Machine-learning estimates, not calculations

| Crystal | Method | Remark | Interfacial work of separation [J m⁻²] |
|---|---|---|---|
| Pa (101) on a SrCN2 (01-12) substrate | ML-estimated r²SCAN+rVV10 | this method failed a lab check: work of separation | 1.2 |
| InP (110) on a RbAu (100) substrate | ML-estimated r²SCAN+rVV10 | - | 0.9 |